Surrogate-model predictions

[ML-predicted r2SCAN meta-GGA] YF3 (space group Pnma), Sn migration by the interstitial mechanism, orthorhombic, charge 0: migration barrier = 0.71 eV
[ML-r2SCAN meta-GGA] Y2O3 (space group Ia-3), Ni migration by the interstitial mechanism, bixbyite, charge +1: migration barrier = 0.96 eV
[estimated HSE06 hybrid DFT] polar orthorhombic HfO₂, arsenic hopping between interstitial positions, q=+1: migration barrier = 1.48 eV
[ML-predicted r2SCAN meta-GGA] zinc-blende ZnTe, cobalt hopping between interstitial positions, q=0: migration barrier = 0.29 eV
[ML-r2SCAN meta-GGA] SrTiO3 (space group I4/mcm), Se migration by the vacancy mechanism, tetragonal, on O's site, paired with a vacancy of O, charge 0: migration barrier = 2.18 eV
[surrogate r2SCAN meta-GGA] SiO2 (space group P3221), N migration by the interstitial mechanism, α-quartz, charge 0: migration barrier = 1.3 eV
[surrogate r2SCAN meta-GGA] CdTe (space group F-43m), C migration by the vacancy mechanism, zinc-blende, on Te's site, paired with a vacancy of Te, charge +2: migration barrier = 1.36 eV
[ML-HSE06 hybrid DFT] wurtzite GaN, sulfur hopping between interstitial positions, q=-2: migration barrier = 1.26 eV